Rough figures, taken from calculations and perturbed at random

We ran approximate HSE06 on Cl on S's site next to interstitial H in zinc-blende ZnS in F-43m (remark: Cl_S–H_i(+2) is lower with its parts further apart) and found that its +2/0 level below the conduction band minimum is 1.88 eV. When a F_i interstitial beside Mg replacing a Zr atom in monoclinic ZrO2 in P21/c is calculated with approximate HSE06 (remark: Mg_Zr–F_i(-1) can rearrange into a lower defect; Mg_Zr–F_i can rearrange into a lower defect; the host may rearrange around Mg_Zr(+2); F_i(+1) can rearrange into a lower defect; F_i can rearrange into a lower defect), the binding energy (positive if they attract) (Fermi level at the host's own trapped hole's level) is -0.76 eV. When a complex of Zr in place of one Hf atom and a Zr_Hf substitution in ferroelectric orthorhombic HfO2 is calculated with approximate HSE06, the binding energy with pair and constituents neutral is 0.23 eV. When Al at a Sc site in cubic Sc2O3 in Ia-3 is calculated with approximate HSE06, the 0/-1 thermodynamic level (from VBM) is 5.7 eV. When Ru migration by the interstitial mechanism in CdTe in F-43m (zinc-blende, charge +2, unpaired electrons: 4) is calculated with approximate r2SCAN (remark: The search reached its limit of time before it had tried every likely hop, so a lower path is likelier than usual), the migration barrier (in all three dimensions) is 0.17 eV. When Zn migration by the vacancy mechanism in Al2O3 in C2/m (θ-phase, on Al's site, paired with a vacancy of Al, charge -4) is calculated with approximate r2SCAN (remark: The guest and the vacancy have formal charges of one sign, so they may repel, and be kept together only by the definition), the migration barrier (along [0 1 0]) is 2.21 eV. When silicon in place of one arsenic atom beside indium replacing a gallium atom in zinc-blende GaAs in F-43m is calculated with approximate HSE06, the binding energy (positive if they attract) (In_Ga(0) + Si_As(-1) → In_Ga–Si_As(-1)) is -0.07 eV. We ran approximate r2SCAN on interstitial F diffusion in GaP in F-43m (zinc-blende, charge -1) and found that its energy barrier for diffusion (excluding formation) (in all three dimensions) is 0.71 eV. When vacancy-assisted Ca on Ga sites (with V_Ga), q = -4 in GaN (wurtzite) is calculated with approximate r2SCAN (remark: The guest and the vacancy have formal charges of one sign, so they may repel, and be kept together only by the definition), the migration barrier (within the (0 0 1) plane) is 2.27 eV. When the V_Ge-O_i pair in zinc-blende SiGe in F-43m (an ordered alloy) is calculated with approximate HSE06 (remark: the host may rearrange around v_Ge–O_i(-1); v_Ge–O_i can rearrange into a lower defect), the transition level for 0/-1 relative to the VBM is 0.43 eV. When mobile interstitial La in charge state +3 in In2O3 in Ia-3 (bixbyite) is calculated with approximate HSE06, the migration barrier (in all three dimensions) is 2.16 eV. We ran approximate HSE06 on the 1NN complex of a vacancy left by a missing O atom with a single N atom replacing O in litharge-type SnO and found that its energy of the +1/-1 transition above the valence band top is 0.51 eV.